Estimates for ideal, clean interfaces

Q: What does ML-r2SCAN+rVV10 give for the cubic K(110)/rhombohedral Sb(0001) interface?
A: The interfacial work of separation is 0.7 J m-2.

Task: estimate the ML-r2SCAN+rVV10 result for the orthorhombic TlF3(101)/cubic KI(110) interface.
Answer: interfacial work of separation 0.5 J m-2